Surrogate-model predictions

We ran ML-HSE06 on Ta migration by the interstitial mechanism in GaN (P63mc) (wurtzite, charge +4) and found that its migration barrier is 1.58 eV.
We ran ML-estimated HSE06 on As atom at an interstitial site carrying total charge 0 in 4H-SiC and found that its hopping barrier for long-range diffusion is 1.86 eV.
When Ga(i) in the +1 charge state in rutile SnO2 is calculated with ML-estimated HSE06, the migration barrier is 0.67 eV.
When interstitially diffusing N, q = -3 in polar orthorhombic HfO2 is calculated with surrogate r2SCAN, the migration energy is 1.3 eV.